Calculated results with some random noise added

approximate HSE gives a defect pair of a cadmium dopant on a gallium site and a sulfur dopant on a nitrogen site in gallium nitride a (1+/0) donor level above the valence band of 0.07 eV.
approximate HSE gives Sn on Hf's site next to a vacancy of Hf in monoclinic HfO2 in P21/c (remark: Sn_Hf–v_Hf(-4) may not be converged; some electrons of Sn_Hf–v_Hf(-6) may be the host's own; Sn_Hf–v_Hf(-6) may not be converged; Sn_Hf–v_Hf can rearrange into a lower defect; the host may rearrange around Sn_Hf–v_Hf(-6)) a (4-/6-) transition level above the valence band of 4.84 eV.